Estimated by a model fitted to DFT

With ML-estimated r²SCAN+rVV10, we obtain for Au(110) on top of ThSe(100) an ideal work of separation of 2.2 J/m2.
Calculations on Fm-3m Pd(110) on Pm-3m TiRu(110) with ML-estimated r²SCAN+rVV10 yield an ideal work of separation of 4.8 J/m2.